Surrogate-model predictions

| Formula | Symmetry | System | Theory | Remark | Result |
|---|---|---|---|---|---|
| orthorhombic YF3 | - | diffusion of interstitial As, charge state +3 | surrogate r2SCAN meta-GGA | - | migration barrier 1.58 eV |
| monoclinic ZrO2 | P21/c | Te_O–Na_Zr center | ML-estimated HSE06 hybrid DFT | - | complex binding energy (positive means attraction) for Na_Zr[1-] + Te_O[2+] ⇌ (Na_Zr–Te_O)[1+] 3.7 eV |
| Ge | - | C_i–v_Ge center | ML-predicted HSE06 hybrid DFT | shallow levels aren't counted | E_CBM - E(1+/0) 0.68 eV |
| low quartz (SiO2) | - | Cu_i–N_O center | estimated HSE06 hybrid DFT | shallow levels aren't counted | E_CBM - E(0/2-) 0.8 eV |
| rutile GeO2 | - | diffusion of Ge-site Be via Ge vacancies, charge state -6 | estimated HSE06 hybrid DFT | - | migration barrier 2.21 eV |
| monoclinic HfO2 | - | F_O–As_O center | ML-HSE06 hybrid DFT | - | complex binding energy (positive means attraction) for As_O[3+] + F_O[1+] ⇌ (As_O–F_O)[4+] -0.3 eV |
| AlN | - | Cd_Al–Br_N center | ML-predicted HSE06 hybrid DFT | - | complex binding energy (positive means attraction) for Br_N[0] + Cd_Al[1-] ⇌ (Br_N–Cd_Al)[1-] 0.54 eV |
| cubic CeO2 | - | Co_i–v_Ce center | ML-HSE06 hybrid DFT | - | complex binding energy (positive means attraction) for v_Ce[2-] + Co_i[2+] ⇌ (v_Ce–Co_i)[0] 3.69 eV |